Rough figures, taken from calculations and perturbed at random.

Using approximate HSE06 with spin–orbit coupling, we find that the conduction band offset Ec(second layer) − Ec(first layer) for InAs0.5P0.5/In0.875Ga0.125As on InP(001) is -0.11 eV.
The approximate HSE06 with spin–orbit coupling prediction for the conduction band offset Ec(second layer) − Ec(first layer) of the Al0.375Ga0.625P0.5Sb0.5/In0.0625Al0.75Ga0.1875As0.5P0.5 interface, pseudomorphic on GaAs(110) is -0.22 eV.
Going by approximate dielectric-dependent hybrid with spin–orbit coupling, the conduction band offset Ec(second layer) − Ec(first layer) for the β-Al0.75Ga1.25O3/β-Al1.25In0.5Ga0.25O3 interface, pseudomorphic on β-Ga2O3(001) should be about 0.07 eV.
Based on approximate HSE06 with spin–orbit coupling, the conduction band offset Ec(second layer) − Ec(first layer) for the Al0.5Ga0.5As0.125Sb0.875/In0.875Ga0.125As interface, pseudomorphic on In0.8125Ga0.1875As(001) is estimated at -1.08 eV.
Note that the approximate HSE06 with spin–orbit coupling conduction band offset Ec(second layer) − Ec(first layer) for Al0.25Ga0.75N/AlN on AlN(0001) is 1.10 eV.
The short answer is that the approximate HSE06 with spin–orbit coupling conduction band offset Ec(second layer) − Ec(first layer) for the Al0.6875Ga0.3125As0.125P0.875/In0.0625Al0.9375P interface, pseudomorphic on In0.0625Al0.9375P(001) is -0.42 eV.
The value we adopt for the approximate dielectric-dependent hybrid with spin–orbit coupling conduction band offset Ec(second layer) − Ec(first layer) of the La0.5Bi0.5Sc0.25Lu0.75O3/SrZr0.75Sn0.25O3 interface, pseudomorphic on SrZr0.75Sn0.25O3(001) (remark: this method failed a lab check: barrier for electrons) is about 1.0 eV.
The predicted conduction band offset Ec(second layer) − Ec(first layer) for the In0.4375Al0.5625P/In0.25Ga0.75As0.4375P0.5625 interface, pseudomorphic on GaAs(001), using approximate HSE06 with spin–orbit coupling, is about -0.04 eV.
Note on the Al0.125Ga0.875Sb/AlSb interface, pseudomorphic on Al0.75Ga0.25Sb(001): conduction band offset Ec(second layer) − Ec(first layer) with approximate HSE06 with spin–orbit coupling is 0.45 eV.
Density functional theory with approximate HSE06 with spin–orbit coupling puts the conduction band offset Ec(second layer) − Ec(first layer) for the Al0.75Ga0.25As0.3125Sb0.6875/InAs interface, pseudomorphic on InP(001) at -1.13 eV.
Method: approximate HSE06 with spin–orbit coupling; property: conduction band offset Ec(second layer) − Ec(first layer); structure: the In0.5Al0.5As/AlAs0.5Sb0.5 interface, pseudomorphic on In0.9375Ga0.0625P(001); value: 0.14 eV.
Q: What is the approximate HSE06 with spin–orbit coupling conduction band offset Ec(second layer) − Ec(first layer) for the GaAs0.875P0.125/In0.75Ga0.25P interface, pseudomorphic on GaAs(001)? A: -0.14 eV.
